Values estimated by a neural network for possibly hypothetical materials:

Task: estimate the ML-HSE06 with spin–orbit coupling result for AlAs/In0.125Al0.875As on InP(110).
Answer: estimated bandgap of In0.125Al0.875As 1.75 eV

Task: estimate the ML-HSE06 with spin–orbit coupling result for the interface of Ga0.25In0.75As with Ga0.0625Al0.9375As, pseudomorphic on GaAs(001).
Answer: estimated bandgap of Al0.9375Ga0.0625As 1.97 eV

Q: What does ML-HSE06 with spin–orbit coupling give for the interface of InP with Mg0.875Zn0.125Se, pseudomorphic on InP(001)?
A: The estimated bandgap of Zn0.125Mg0.875Se is 3.28 eV.

Q: What does ML-HSE06 with spin–orbit coupling give for the interface of InP0.4375As0.5625 with GaSb0.25As0.75, pseudomorphic on GaAs(001)?
A: The estimated bandgap of GaAs0.75Sb0.25 is 0.94 eV.

Q: What does ML-HSE06 with spin–orbit coupling give for In0.625Al0.0625Ga0.3125As/InAs0.375P0.625 on InP(001)?
A: The estimated bandgap of InAs0.375P0.625 is 0.95 eV.

Task: estimate the ML-HSE06 with spin–orbit coupling result for Al0.875Ga0.125As/Zn0.875Mg0.125S0.5Se0.5 on InP(001).
Answer: estimated bandgap of Zn0.875Mg0.125S0.5Se0.5 2.17 eV

Q: What does ML-HSE06 with spin–orbit coupling give for the interface of In0.1875Al0.125Ga0.6875As0.5P0.5 with GaP0.375As0.625, pseudomorphic on GaAs(001)?
A: The estimated bandgap of GaAs0.625P0.375 is 1.62 eV.

Q: What does ML-HSE06 with spin–orbit coupling give for the interface of InAs with Ga0.8125In0.1875Sb, pseudomorphic on Hg0.6875Zn0.3125Se(001)?
A: The estimated bandgap of In0.1875Ga0.8125Sb is 0.470 eV.